Estimates for ideal, clean interfaces

Formula, Theory, Remark, Work of separation per unit area [J/m²]
film of Ru (101̄1) (P6₃/mmc) on BaSnO₃ (100) (Pm3̄m), surrogate r²SCAN+rVV10, this method failed a lab check: work of separation, 2.2
film of LaCrO₃ (001) (Pnma) on RbLaO₂ (101̄4) (R3̄m), surrogate r²SCAN+rVV10, -, 0.9
film of TaC (100) (Fm3̄m) on CoPt (001) (P4/mmm), surrogate r²SCAN+rVV10, -, 3.5
Ccce AuSn4(001) on P63/mmc AuSn(10-10), surrogate r²SCAN+rVV10, -, 1.3